# Approximate values from a learned model

ML-r2SCAN+rVV10 gives the (11-1) surface of Ba2SnTe4 (P21/c) (from the bulk band edges) an ionization energy of 4.63 eV.

ML-r2SCAN predicts that a cubic N1 Y1(311) slab (Fm-3m) (from the bulk band edges) has an ionization energy of 3.01 eV.

ML-r2SCAN predicts that the (012) surface of AlMo(PO4)3 (P21) (from the bulk band edges) has an ionization energy of 9.19 eV.

ML-r2SCAN+U gives a triclinic La7 Mo8 O24(100) slab (P1) (from the bulk band edges) an ionization energy of 3.67 eV.

ML-HSE06 gives a cubic Ca1 Cu3 O4(100) slab (Pm-3n) (from the bulk band edges) an ionization energy of 3.58 eV.

ML-r2SCAN gives an orthorhombic Gd2 Se2 Te1(001) slab (Immm) (from the bulk band edges) an ionization energy of 6.06 eV.

ML-r2SCAN gives the (0001) surface of HfZr15O32 (P1) (from the bulk band edges) an ionization energy of 7.15 eV.

ML-HSE06 predicts that the (21-30) surface of Al2Cr3N6 (P6322) (from the bulk band edges) has an ionization energy of 4.99 eV.

ML-HSE06 gives an alpha-CaCr2O4(001) slab (from the bulk band edges) an ionization energy of 5.95 eV.

ML-r2SCAN+rVV10 gives the (10-2) surface of BiAs3S6 (P21/m) (from the bulk band edges) an ionization energy of 5.47 eV.

ML-HSE06 predicts that a trigonal Ba3 Hf1 O9 Ti2(10-12) slab (P-3m1) (from the bulk band edges) has an ionization energy of 6.82 eV.

ML-r2SCAN+rVV10 predicts that an orthorhombic Rb1 S3 Y1 Zn1(010) slab (Cmcm) (from the bulk band edges) has an ionization energy of 3.57 eV.

ML-HSE06 gives an orthorhombic Bi1 Sb1 Se3(100) slab (Pnma) (from the bulk band edges) an ionization energy of 5.57 eV.

ML-HSE06 predicts that a trigonal Bi4 S9 Tl2(0001) slab (P-3c1) (from the bulk band edges) has an ionization energy of 5.00 eV.

ML-HSE06 predicts that an orthorhombic Br7 Cl9 Hg1 Pb7(101) slab (Pnma) (from the bulk band edges) has an ionization energy of 7.57 eV.

ML-HSE06 gives a tetragonal As2 O1 Sr4(110) slab (I4/mmm) (from the bulk band edges) an ionization energy of 2.40 eV.

ML-HSE06 gives a triclinic Ag1 F5 O1 Ru1 Zn1(011) slab (P-1) (from the bulk band edges) an ionization energy of 7.43 eV.

ML-HSE06 gives a triclinic C11H10Cl2CuTeN2S2(010) slab (P-1) (from the bulk band edges) an ionization energy of 5.94 eV.

ML-r2SCAN predicts that the (001) surface of Sr2(HPO3)3·H2O (C2/c) (from the bulk band edges) has an ionization energy of 7.47 eV.

ML-HSE06 gives the (100) surface of K4SrU3Se12 (Im-3m) (from the bulk band edges) an ionization energy of 4.94 eV.

ML-HSE06 predicts that the (111) surface of Ba2CuMoO6 (Fm-3m) (from the bulk band edges) has an ionization energy of 5.47 eV.

ML-HSE06 predicts that the (100) surface of Rb2HgSnTe4 (I-42m) (from the bulk band edges) has an ionization energy of 5.66 eV.

ML-r2SCAN+U predicts that a monoclinic Li5 O8 V3(22-1) slab (C2/m) (from the bulk band edges) has an ionization energy of 3.73 eV.

ML-r2SCAN gives the (110) surface of Sr2Ge (Pnma) (from the bulk band edges) an ionization energy of 2.71 eV.